Estimates from a network trained on simulations for possibly hypothetical materials (not simulated directly)

With ML-r2SCAN+rVV10, we obtain for a-La₀.₄₈Ta₀.₄₁B₀.₀₆Mg₀.₀₅O₁.₈₈₅ (remark: a learned potential made the glass) a density of 6.90 g/cm³.
With ML-DFT-r2SCAN, we obtain for Fe₀.₇₅Hf₀.₁₅Ta₀.₁ metallic glass (remark: a learned potential made the glass) a density of 10.45 g/cm³.